Properties predicted by machine learning for materials that may not exist (not calculations)

Sr3GeCl2 (Immm)
functional: ML-hybrid DFT (HSE06)
predicted band gap: 0.3 eV

Ca2ZrF8 (P3c1)
functional: ML-DFT (r2SCAN)
hole effective mass: 9 m0

Ru2O3Si3 (R-3)
functional: ML-DFT (r2SCAN)
remark: without LO-TO splitting
highest Γ-point phonon frequency: 831 cm⁻¹

TiNiNa2O4 (P-1)
functional: ML-r2SCAN+U
remark: without LO-TO splitting
highest Γ-point phonon frequency: 649 cm⁻¹

NbZr3S8 (R-3m)
functional: ML-r2SCAN+rVV10
predicted band gap: 0.0 eV

Sn4CuZn3Sc16S32 (P2/m)
functional: ML-DFT (r2SCAN)
bulk modulus: 64 GPa

Sr4Nb2O9 (P63/m), Zn on Nb's site
functional: ML-hybrid DFT (HSE06)
remark: further charges may be stable
charge-state transition level (1+/0) referenced to the VBM: 1.2 eV

AlCuLiBS4 (Pc)
functional: ML-hybrid DFT (HSE06)
predicted band gap: 3.8 eV

GaNb4GeC2 (P-6m2)
functional: ML-DFT (r2SCAN)
Drude plasma frequency calculated with r2SCAN: 4.2 eV

Ru(0001) on YOF(0001) (rhombohedral oxyfluoride structure)
functional: ML-r2SCAN+rVV10 with HSE06 band edges
n-type Schottky barrier: 3.1 eV

lutetium/gallium nitride (000-1) interface
functional: ML-r2SCAN with HSE06 band edges
remark: this method failed a lab check
n-type Schottky barrier: 0.3 eV

ordered SrZr0.5Ti0.5N2 (P4mm)
functional: ML-DFT (r2SCAN)
remark: without LO-TO splitting
highest Γ-point phonon frequency: 801 cm⁻¹

BaCu₂O₂ (I4₁/amd), Er substitutional on Cu, in the growth that favours it most
functional: ML-r2SCAN with HSE06 band edges
remark: further charges may be stable
defect formation energy E^f for a mid-gap Fermi level: 3.4 eV

Sr3SiAs4 (Pnma)
functional: ML-r2SCAN+rVV10
formation energy per atom: -1.0 eV/atom

ordered Mg0.8Zn0.15Hg0.05Te (I-4)
functional: ML-r2SCAN+rVV10
predicted band gap: 2.3 eV

ML bismuth oxychloride/titanium ditelluride
functional: ML-r2SCAN+rVV10 with HSE06 band edges
remark: this method failed a lab check
n-type Schottky barrier: 0.3 eV

amorphous Hf51Zr40Ta9 oxide
functional: ML-r2SCAN+rVV10
remark: a learned potential made the glass
mass density: 7.8 g cm⁻³

Sn6Rh9Zr2(10-10) slab (P6/mmm)
functional: ML-DFT (r2SCAN)
surface energy per unit area: 1.4 J m⁻²

Si12H10Cl2CdN4 (P-1)
functional: ML-r2SCAN+rVV10
hole effective mass: 1.7 m0

Pd2Ir (P6_3/mmc)
functional: ML-DFT (r2SCAN)
bulk modulus: 238 GPa

ordered GeTe0.5Se0.5 (Pm), As-for-Ge substitution (AsGe), at the chemical potential limit most favorable to the defect
functional: ML-r2SCAN+rVV10 with HSE06 band edges
remark: further charges may be stable
defect formation energy E^f for a mid-gap Fermi level: 0.6 eV

ScHfN (Cmmm), (010) surface
functional: ML-DFT (r2SCAN)
work function φ: 3.3 eV

a-TaO1.52N0.65 on a ML tungsten diselenide substrate
functional: ML-r2SCAN with hybrid band edges
remark: a learned potential made the glass; this method failed a lab check
ΔEc (Ta1O1.52N0.65 relative to WSe2): 0.0 eV

Mg0.8125Cd0.1875S–In0.625Ga0.375As0.875P0.125 heterointerface, pseudomorphic on GaAs(001)
functional: ML-HSE06+SOC
remark: this method failed a lab check
ΔEc (In0.625Ga0.375As0.875P0.125 relative to Cd0.1875Mg0.8125S): -0.7 eV

calcium indium sulfide (Fddd), Sn-for-In substitution (SnIn), at the chemical potential limit most favorable to the defect
functional: ML-r2SCAN with HSE06 band edges
remark: further charges may be stable
defect formation energy E^f for a mid-gap Fermi level: 0.2 eV

In-doped Cu at 450 K
functional: ML-DFT (r2SCAN)
Gibbs energy of GB segregation: -0.6 eV

ML MoSSe (Se side down)/rhodium (111)
functional: ML-r2SCAN+rVV10
work of adhesion W_adh for rigid separation: 1.4 J m⁻²

melt-quenched amorphous Co0.44Fe0.29Ta0.21B0.06
functional: ML-DFT (r2SCAN)
remark: a learned potential made the glass; the modulus is about 15% above a fully relaxed glass's
Young modulus: 164 GPa

TaNb2Tl3Mo3S12 (Pmma)
functional: ML-r2SCAN+rVV10
bulk modulus: 51 GPa

Cs(O2)4 (C2/m)
functional: ML-DFT (r2SCAN)
formation energy per atom: -0.4 eV/atom

SnZrCo2(331) slab (Fm-3m)
functional: ML-DFT (r2SCAN)
work function φ: 3.8 eV

K3RbPb5PoC4O12F4 (R3m)
functional: ML-DFT (r2SCAN)
predicted band gap: 2.1 eV